At the ML-r2SCAN meta-GGA level, SrCuAgMg (Pmm2) shows a plasma frequency of 5.38 eV.
According to ML-r²SCAN+rVV10, Ac8Te2OsPtSe4 (I-4m2, #119) has a plasma frequency of 1.88 eV.
According to ML-r2SCAN meta-GGA, NdCoAl4 (Pmma, #51) has a plasma frequency of 1.92 eV.
At the ML-r2SCAN meta-GGA level, GaVZn11 (C2/m) shows a plasma frequency of 3.44 eV.
According to ML-r2SCAN meta-GGA, Pd3Fe3Ti2 (Cmmm) has a plasma frequency of 3.71 eV.
At the ML-r2SCAN meta-GGA level, ZrFeSn2 (P-4m2, #115) shows a plasma frequency of 2.77 eV.
According to ML-r2SCAN meta-GGA, NbMnNi (Pnma) has a plasma frequency of 2.21 eV.
At the ML-r2SCAN meta-GGA level, Sc4Ni3Ru (P4/mmm) shows a plasma frequency of 5.09 eV.
At the ML-r2SCAN meta-GGA level, CsTaWReTe3 (P21/m, #11) shows a plasma energy in r2SCAN of 1.56 eV.
At the ML-r2SCAN meta-GGA level, Li7Mn2Fe14SiGe7 (P-62m, #189) shows a plasma frequency of 2.45 eV.
At the ML-r2SCAN meta-GGA level, Hf2GaSi5 (Pbam, #55) shows a plasma frequency of 5.31 eV.
According to ML-r2SCAN meta-GGA, ScNi12Sn3 (P4/mmm) has a plasma frequency of 2.07 eV.
At the ML-r²SCAN+rVV10 level, LiHf5Te10 (P-1, #2) shows a plasma frequency of 2.27 eV.
According to ML-r2SCAN meta-GGA, Ti2Ir3Pd (P4/mmm, #123) has a plasma frequency of 4.49 eV.
According to ML-r2SCAN meta-GGA, BaScBi (Cm) has a plasma frequency of 1.12 eV.
According to ML-r2SCAN meta-GGA, NaPt3P (P4/nmm, #129) has a plasma frequency of 3.64 eV.
At the ML-r2SCAN meta-GGA level, TiTa2Sn (Cmcm) shows a plasma frequency of 2.87 eV.
At the ML-r2SCAN meta-GGA level, Ni3RhAl2 (P4mm, #99) shows a plasma frequency of 4.26 eV.
According to ML-r²SCAN+rVV10, Y3Sc3RuBi2 (P-62m) has a plasma frequency of 1.89 eV.
At the ML-r2SCAN meta-GGA level, TiRu2 (Cmcm) shows a plasma frequency of 4.47 eV.
According to ML-r2SCAN meta-GGA, YCaTi4Ga2 (P4/mmm, #123) has a plasma frequency of 1.87 eV.
At the ML-r2SCAN meta-GGA level, NaAuAl2 (Cmcm) shows a plasma frequency of 5.11 eV.
According to ML-r2SCAN meta-GGA, ZrInGa2 (P4/mmm, #123) has a plasma frequency of 6.72 eV.
At the ML-r2SCAN meta-GGA level, Cu15GaSn4 (P4/mmm) shows a plasma frequency of 7.72 eV.